Machine-learning estimates, not calculations

We ran ML-r2SCAN+rVV10 on ScAl3(110) deposited on Mo5Si3(110) and found that its ideal work of separation is 3.2 J/m^2.
We ran ML-r2SCAN+rVV10 on Nb2Se3(10-1) deposited on NaH(100) (remark: this method failed a lab check: work of separation) and found that its ideal work of separation is 0.6 J/m^2.
When P21/m Nb2Se3(10-1) on Pnma SrNbO3(100) is calculated with ML-r2SCAN+rVV10, the ideal work of separation is 1.3 J/m^2.
We ran ML-r2SCAN+rVV10 on Ca3SiO(100) deposited on KErTe2(10-14) and found that its ideal work of separation is 0.8 J/m^2.
When Pm-3m SrHg(111) on Cmcm BaPd(010) is calculated with ML-r2SCAN+rVV10, the ideal work of separation is 1 J/m^2.
When TaSi2(10-10) deposited on CuAlS2(101) is calculated with ML-r2SCAN+rVV10 (remark: this method failed a lab check: work of separation), the ideal work of separation is 1.8 J/m^2.
When HgIn(11-20) deposited on V2MoO8(010) is calculated with ML-r2SCAN+rVV10 (remark: this method failed a lab check: work of separation), the ideal work of separation is 1.2 J/m^2.
When P63/mmc Mo2GaC(0001) on P-3m1 HfS2(0001) is calculated with ML-r2SCAN+rVV10 (remark: this method failed a lab check: work of separation), the ideal work of separation is 2 J/m^2.